Machine-learning estimates, not calculations

crystal  case  functional  complex binding energy, Ga_Si(0) + Sr_Si(+1) → Ga_Si–Sr_Si(+1) [eV]
α-quartz SiO2  substitutional Sr on the Si site in the first coordination shell of Ga at a site normally held by Si  ML-predicted HSE06  1.9